Machine-learning estimates, not calculations

When rhombohedral BaTiO₃(112̄0) covered by tetragonal CdZnTe₂(100) [zincblende (110)] is calculated with ML-r2SCAN+rVV10, the ideal work of separation (W_sep) is 0.62 J/m^2.
When rhombohedral RbDyO₂(101̄4) covered by orthorhombic ScSi(111) is calculated with ML-r2SCAN+rVV10 (remark: this method failed a lab check: work of separation), the ideal work of separation (W_sep) is 1.02 J/m^2.